## MnFeGe (P1, No. 1)
ML-r²SCAN results
remark: without LO-TO splitting
ω_max(Γ): 287 cm^-1

## Ga2AsSb (110) covered by Sb
ML-r²SCAN results
specific interface energy γi: 0.50 J/m2

## Gd2TiAg2O8 (C2/m, No. 12)
ML-r²SCAN results
estimated energy band gap: 0.94 eV

## Zn (0001)/Ti-terminated 211 MAX-type Ti2GaC (0001)
ML-r2SCAN+rVV10 results
remark: this method failed a lab check
reversible work per unit area to separate the interface into two free surfaces: 3.51 J/m2